Machine-learning estimates, not calculations

{"formula": "YGe(010)/Sc2Se3(001) junction", "xc": "ML-r²SCAN+rVV10", "remark": "this method failed a lab check: work of separation", "ideal work of separation [J m-2]": 1.2}
{"formula": "MoB(001)/WP2(010) junction", "xc": "ML-r²SCAN+rVV10", "ideal work of separation [J m-2]": 2.1}
{"formula": "Nb3Sn(100)/TaSb2(001) junction", "xc": "ML-r²SCAN+rVV10", "ideal work of separation [J m-2]": 3.4}
{"formula": "BaBr2(100)/Bi2MgO6(100) junction", "xc": "ML-r²SCAN+rVV10", "ideal work of separation [J m-2]": 0.7}
{"formula": "CoGa(111)/rhombohedral Ga2O3(10-11) junction", "xc": "ML-r²SCAN+rVV10", "remark": "this method failed a lab check: work of separation", "ideal work of separation [J m-2]": 2}
{"formula": "VN(100)/Pt3Ge(101) junction", "xc": "ML-r²SCAN+rVV10", "ideal work of separation [J m-2]": 1.9}
{"formula": "CuAl2(110)/KLaTe2(01-12) junction", "xc": "ML-r²SCAN+rVV10", "remark": "this method failed a lab check: work of separation", "ideal work of separation [J m-2]": 0.8}
{"formula": "LaMg(100)/SrHfO3(001) junction", "xc": "ML-r²SCAN+rVV10", "remark": "this method failed a lab check: work of separation", "ideal work of separation [J m-2]": 1.4}
{"formula": "Hf(0001)/Li3PO4(110) interface", "xc": "ML-r²SCAN+rVV10", "remark": "this method failed a lab check: a work of adhesion's change between two substrates", "ideal work of separation [J m-2]": 0.9}
{"formula": "CaAg(111)/Th3P4(110) junction", "xc": "ML-r²SCAN+rVV10", "remark": "this method failed a lab check: work of separation", "ideal work of separation [J m-2]": 1.5}
{"formula": "Cu3Au(111)/SiC2N4(111) junction", "xc": "ML-r²SCAN+rVV10", "remark": "this method failed a lab check: work of separation", "ideal work of separation [J m-2]": 1.2}
{"formula": "P4/mmm SrNb4O6(001) on Pm-3m ScPd3(110)", "xc": "ML-r²SCAN+rVV10", "ideal work of separation [J m-2]": 1.7}
{"formula": "Ni2In3(10-10)/CaCO3(0001) junction", "xc": "ML-r²SCAN+rVV10", "remark": "this method failed a lab check: work of separation", "ideal work of separation [J m-2]": 0.6}
{"formula": "NaF(100)/SnO2(100) junction", "xc": "ML-r²SCAN+rVV10", "ideal work of separation [J m-2]": 0.7}
{"formula": "Sr3SnO(100)/Fe2B(101) junction", "xc": "ML-r²SCAN+rVV10", "ideal work of separation [J m-2]": 1.9}
{"formula": "Au(100)/Mn3Ga(001) junction", "xc": "ML-r²SCAN+rVV10", "ideal work of separation [J m-2]": 3.4}
{"formula": "Ag(001)/Sn-terminated SrSnO3(010) interface", "xc": "ML-r²SCAN+rVV10", "remark": "this method failed a lab check: a work of adhesion's change between two substrates", "ideal work of separation [J m-2]": 1.2}
{"formula": "La2BiO2(101)/HfS2(0001) junction", "xc": "ML-r²SCAN+rVV10", "remark": "this method failed a lab check: work of separation", "ideal work of separation [J m-2]": 0.9}
{"formula": "P-43m Cu3NbSe4(110) on F-43m GaP(110)", "xc": "ML-r²SCAN+rVV10", "ideal work of separation [J m-2]": 0.9}
{"formula": "Ti2AlC(0001)/Be(10-11) junction", "xc": "ML-r²SCAN+rVV10", "ideal work of separation [J m-2]": 4.2}
{"formula": "NdRhO3(100)/InF3(10-14) junction", "xc": "ML-r²SCAN+rVV10", "ideal work of separation [J m-2]": 2.4}
{"formula": "Sc(0001)/ReO3(110) interface", "xc": "ML-r²SCAN+rVV10", "remark": "this method has passed no lab check, and failed one on pairs that react", "ideal work of separation [J m-2]": 4.1}
{"formula": "YSi(001)/cubic La(100) junction", "xc": "ML-r²SCAN+rVV10", "ideal work of separation [J m-2]": 1.9}
{"formula": "P63/mmc ZrNi3(0001) on Fm-3m LaN(100)", "xc": "ML-r²SCAN+rVV10", "remark": "this method failed a lab check: work of separation", "ideal work of separation [J m-2]": 1.8}